Machine-learning estimates, not calculations

ML-predicted r2SCAN+rVV10 run on hexagonal NbB₂(0001) covered by tetragonal TiGa₃(001) finished: interface separation energy = 4.6 J m⁻²
ML-predicted r2SCAN+rVV10 run on trigonal PtS₂(0001) covered by hexagonal Ti₅Si₃(0001) (remark: this method failed a lab check: work of separation) finished: interface separation energy = 2.6 J m⁻²
ML-predicted r2SCAN+rVV10 run on Fd-3m NdPt2(111) on Fm-3m Th(111) finished: interface separation energy = 3.1 J m⁻²
ML-predicted r2SCAN+rVV10 run on P-3m1 Ti2O(01-11) on P-4m2 AlInP2(001) [zincblende (100)] (remark: this method failed a lab check: work of separation) finished: interface separation energy = 2.1 J m⁻²
ML-predicted r2SCAN+rVV10 run on P6/mmm SrPd5(0001) on Pca21 Bi2MoO6(120) (remark: this method failed a lab check: work of separation) finished: interface separation energy = 1.4 J m⁻²
ML-predicted r2SCAN+rVV10 run on Pm-3m HoHg(111) on Pmmn Ag3Sn(100) finished: interface separation energy = 2 J m⁻²
ML-predicted r2SCAN+rVV10 run on Pmmn RuB2(001) on Fm-3m ThSe(100) finished: interface separation energy = 2.5 J m⁻²
ML-predicted r2SCAN+rVV10 run on tetragonal Sn(100) covered by hexagonal ZrB₂(101̄1) finished: interface separation energy = 2 J m⁻²
ML-predicted r2SCAN+rVV10 run on cubic LaS(100) covered by hexagonal CrSb(101̄0) finished: interface separation energy = 1 J m⁻²
ML-predicted r2SCAN+rVV10 run on tetragonal MnIr(101) covered by cubic LaZn(110) finished: interface separation energy = 3 J m⁻²
ML-predicted r2SCAN+rVV10 run on P63/mmc Pt2Si3(10-10) on Cmcm SnSe(010) (remark: this method failed a lab check: work of separation) finished: interface separation energy = 0.7 J m⁻²
ML-predicted r2SCAN+rVV10 run on Nb₂C(011̄2)/Mg(0001) interface (remark: this method has passed no lab check, and failed one on pairs that react) finished: work of interfacial separation per unit area = 2.3 J m⁻²